Predictions of a model fitted to DFT for known or invented materials (not calculations):

Calculations on orthorhombic CsPrF4 (space group Pnma) with ML-r²SCAN (remark: without LO-TO splitting) yield a highest zone-center phonon of 412 cm-1.

Calculations on Y2Al(SO4)2(TeO3)2 (space group P-1) with ML-r²SCAN (remark: without LO-TO splitting) yield a highest zone-center phonon of 1174 cm-1.

Calculations on orthorhombic EuCdBi4 (space group Cmcm) with ML-r²SCAN+rVV10 (remark: without LO-TO splitting) yield a highest zone-center phonon of 136 cm-1.

With ML-PBE0, we obtain for cubic zinc fluoride (space group I-43m) (remark: without LO-TO splitting) a highest zone-center phonon of 517 cm-1.

Calculations on GeYCuS3 (space group Cmcm) with ML-r²SCANh (remark: without LO-TO splitting) yield a highest zone-center phonon of 326 cm-1.

Calculations on triclinic Hf4Ga2Ni4B6SbAs2 (space group P-1) with ML-r²SCAN (remark: without LO-TO splitting) yield a highest zone-center phonon of 767 cm-1.

With ML-r²SCAN, we obtain for tetragonal Be2SnSiAs4 (space group I-4) (remark: without LO-TO splitting) a highest zone-center phonon of 548 cm-1.

Calculations on monoclinic CdCu3Ge4O12 (space group C2/m) with ML-r²SCAN+U (remark: without LO-TO splitting) yield a highest zone-center phonon of 799 cm-1.

Calculations on monoclinic Na4Ni3MnO8 (space group C2/m) with ML-r²SCAN+U (remark: without LO-TO splitting) yield a highest zone-center phonon of 585 cm-1.

Calculations on monoclinic Cd(Si5Li3O2Br2)(Br3) (space group P2_1/c) with ML-r²SCAN+D4 (remark: without LO-TO splitting) yield a highest zone-center phonon of 1000 cm-1.

With ML-r²SCAN, we obtain for CaGe2O5 (space group Cmce) (remark: without LO-TO splitting) a highest zone-center phonon of 895 cm-1.

With ML-r²SCAN, we obtain for orthorhombic OsMnVS4 (space group Imma) (remark: without LO-TO splitting) a highest zone-center phonon of 395 cm-1.

Calculations on tetragonal ZnPd3 (space group I4/mmm) with ML-r²SCAN (remark: without LO-TO splitting) yield a highest zone-center phonon of 213 cm-1.

With ML-r²SCAN+U, we obtain for Er3InSi2P2O7 (space group P-1) (remark: without LO-TO splitting) a highest zone-center phonon of 968 cm-1.

With ML-r²SCAN, we obtain for tetragonal Y3Ge6N11 (space group P4bm) (remark: without LO-TO splitting) a highest zone-center phonon of 981 cm-1.

With ML-r²SCAN+rVV10, we obtain for monoclinic K2PoBr6 (space group P2_1/c) (remark: without LO-TO splitting) a highest zone-center phonon of 183 cm-1.